Estimates, from a fitted model

Each compound, then its ML-estimated phonon thermal conductivity [W/mK]
Ni3Tl2O2 is 2.7
Ta0.81CoSb0.75As0.25 is 3.0
HgRb2S4Sn is 0.68
Cmce Ca3AlP3 is 2.5
AsCdS3 is 1.3
Ba0.276Sr0.644Fe4Sb12.04 is 1.7
Bi2SSr3 is 1.2
BiGeTe3 is 0.73